Surrogate-model predictions

monoclinic HfO2, Ca atom occupying a Hf site paired with a K atom occupying a Hf site | ML-predicted HSE06 | stabilization energy of the pair in Ca_Hf(-2) + K_Hf(-3) → Ca_Hf–K_Hf(-5): -1 eV